Estimated by a model fitted to DFT

Task: estimate the surrogate r2SCAN+rVV10 result for Zn(0001) on LiTaO3(11−20) (lithium niobate structure) (remark: this method failed a lab check: a work of adhesion's change between two substrates).
Answer: work of separation 0.57 J/m²

Task: estimate the surrogate r2SCAN+rVV10 result for a NbIr(110) [P4/mmm]/MgSiAs2(101) [I-42d] stack (remark: this method failed a lab check: work of separation).
Answer: work of separation 2.87 J/m²

Q: What does surrogate r2SCAN+rVV10 give for a ThIr5(10-10) [P6/mmm]/TiN(100) [Fm-3m] stack?
A: The work of separation is 2.47 J/m².

Task: estimate the surrogate r2SCAN+rVV10 result for an In(110) [I4/mmm]/ZrC(100) [Fm-3m] stack.
Answer: work of separation 1.62 J/m²

Task: estimate the surrogate r2SCAN+rVV10 result for I4/mcm Ta2Ni(110) on Pm-3m CoAl(110).
Answer: work of separation 4.66 J/m²

Q: What does surrogate r2SCAN+rVV10 give for Tl(0001) on Mg-terminated KMgF3(001) (remark: this method failed a lab check: a work of adhesion's change between two substrates)?
A: The work of separation is 0.33 J/m².

Task: estimate the surrogate r2SCAN+rVV10 result for a K2PtS2(011) [Immm]/Pr2O2Te(101) [I4/mmm] stack.
Answer: work of separation 0.63 J/m²

Q: What does surrogate r2SCAN+rVV10 give for an IrGe(001) [Pnma]/AgLaOS(001) [P4/nmm] stack (remark: this method failed a lab check: work of separation)?
A: The work of separation is 1.76 J/m².